Surrogate-model predictions

Crystal  Symmetry  System  Functional  Remark  Result
monoclinic HfO2  P21/c  W on Hf's site next to interstitial Li  ML-HSE06 hybrid DFT  -  complex binding energy ((W<sub>Hf</sub>-Li<sub>i</sub>)[2+] formed from W<sub>Hf</sub>[+] + Li<sub>i</sub>[+], positive means attraction) -0.05 eV
4H-SiC  P63mc  Br on C's site next to Sc on Si's site  ML-predicted HSE06 hybrid DFT  shallow levels aren't counted  (+/2+) charge transition level below the CBM 0.89 eV